Output of a DFT surrogate for known or invented materials (not simulated directly)

formula & functional & valence offset (film less substrate) [eV] \\
\hline
In4Sn3O12(001) (P-1) on top of Y2O3(110) (Ia-3) & ML-r2SCAN+rVV10 with HSE06 band edges & -0.5 \\